Surrogate-model predictions

| Formula | Method | Remark | Work of separation (WoS) [J/m2] |
|---|---|---|---|
| P-421c Pd4S(100) on Fm-3m Rb2Se(110) | ML-estimated r²SCAN+rVV10 | this method failed a lab check: work of separation | 1.07 |
| SrHg(110)/FeSe2(001) interface | ML-estimated r²SCAN+rVV10 | this method failed a lab check: work of separation | 1.68 |
| TiTc(100)/V3B2(110) interface | ML-estimated r²SCAN+rVV10 | - | 6.58 |
| Ag(100)/Ti(10-10) interface | ML-estimated r²SCAN+rVV10 | - | 3.01 |
| MgAu(111)/hexagonal ZnS(0001)B interface | ML-estimated r²SCAN+rVV10 | this method failed a lab check: work of separation | 1.36 |
| R-3m NaYS2(10-14) on P4/nmm SrHCl(001) | ML-estimated r²SCAN+rVV10 | - | 0.76 |
| SrGa4(112)/Si(100) interface | ML-estimated r²SCAN+rVV10 | this method failed a lab check: work of separation | 1.59 |
| CaTi2O4(001)/RuSi(100) interface | ML-estimated r²SCAN+rVV10 | this method failed a lab check: work of separation | 2.09 |
| Pt2Si(100)/ScAl3(111) interface | ML-estimated r²SCAN+rVV10 | - | 3.09 |
| NbRh3(110)/orthorhombic CsPbBr3(010) interface | ML-estimated r²SCAN+rVV10 | this method failed a lab check: work of separation | 1.55 |
| SrSnO3(001)/ZnAl2O4(110) interface | ML-estimated r²SCAN+rVV10 | - | 2.98 |
| Nb(110)/ScVO4(110) interface | ML-estimated r²SCAN+rVV10 | this method failed a lab check: work of separation | 2.28 |
| SrTa2O6(100)/YScO3(001) interface | ML-estimated r²SCAN+rVV10 | - | 2.67 |
| V3S(110)/Nb(111) interface | ML-estimated r²SCAN+rVV10 | - | 3.7 |
| I4/mcm Mo2B(211) on P-3m1 PdTe2(0001) | ML-estimated r²SCAN+rVV10 | - | 2.17 |
| Ta5Si3(110)/PdHg(101) interface | ML-estimated r²SCAN+rVV10 | - | 3.21 |
| VFeSb(110)/ZnSnAs2(110) interface | ML-estimated r²SCAN+rVV10 | - | 2.43 |
| P63/mmc Ru(10-10) on R-3 CaSnF6(01-12) | ML-estimated r²SCAN+rVV10 | this method failed a lab check: work of separation | 0.73 |
| LaGa2(10-12)/MoC(10-10) interface | ML-estimated r²SCAN+rVV10 | - | 2.73 |
| CuS2(110)/NiMnSb(110) interface | ML-estimated r²SCAN+rVV10 | - | 2.13 |
| SrSn(001)/Ti3AlC2(0001) interface | ML-estimated r²SCAN+rVV10 | - | 2.04 |
| P-6m2 NbN(10-11) on P21/c Ba2Bi2O5(100) | ML-estimated r²SCAN+rVV10 | this method failed a lab check: work of separation | 2.15 |
| Zr(0001)/PtSi(101) interface | ML-estimated r²SCAN+rVV10 | - | 4.13 |
| Fm-3m K2PtCl6(110) on P-3m1 Er2O2Se(0001) | ML-estimated r²SCAN+rVV10 | - | 0.35 |